Estimated by a model fitted to DFT

With estimated r2SCAN+rVV10, we obtain for Cu(111) on LiYF4(101) (scheelite structure) (remark: this method failed a lab check: a work of adhesion's change between two substrates) an interfacial cleavage energy of 0.43 J/m^2.
With estimated r2SCAN+rVV10, we obtain for cubic KBr(100) covered by cubic ThGe(100) (remark: this method failed a lab check: work of separation) a work of separation (WoS) of 0.34 J/m^2.
With estimated r2SCAN+rVV10, we obtain for cubic GaSb(110) covered by tetragonal Mo2B(001) (remark: this method failed a lab check: work of separation) a work of separation (WoS) of 2.7 J/m^2.
Calculations on cubic Cs2PtCl6(111) covered by cubic BeS(111)B with estimated r2SCAN+rVV10 yield a work of separation (WoS) of 0.39 J/m^2.
Calculations on cubic CsPbCl3(100) covered by cubic Cu(100) with estimated r2SCAN+rVV10 (remark: this method failed a lab check: work of separation) yield a work of separation (WoS) of 0.66 J/m^2.
Calculations on hexagonal YB2(11-20) covered by cubic LaS(100) with estimated r2SCAN+rVV10 yield a work of separation (WoS) of 1.52 J/m^2.
Calculations on tetragonal NbP(101) covered by hexagonal Dy(10-10) with estimated r2SCAN+rVV10 yield a work of separation (WoS) of 3.77 J/m^2.
With estimated r2SCAN+rVV10, we obtain for Fm-3m ZrN(100) on P63/mmc Re(10-11) a work of separation (WoS) of 3.25 J/m^2.
With estimated r2SCAN+rVV10, we obtain for cubic Cu3NbS4(100) covered by rhombohedral Ba2NF(10-14) a work of separation (WoS) of 1.39 J/m^2.
With estimated r2SCAN+rVV10, we obtain for Ta(110) on C-terminated W2C(110) (remark: this method has passed no lab check, and failed one on pairs that react) an interfacial cleavage energy of 4.69 J/m^2.
Calculations on cubic CdTe(100) covered by cubic RhSi(100) with estimated r2SCAN+rVV10 (remark: this method failed a lab check: work of separation) yield a work of separation (WoS) of 1.03 J/m^2.
With estimated r2SCAN+rVV10, we obtain for rhombohedral Pt2Te3(0001) covered by monoclinic Ni3Sn4(20-1) a work of separation (WoS) of 0.96 J/m^2.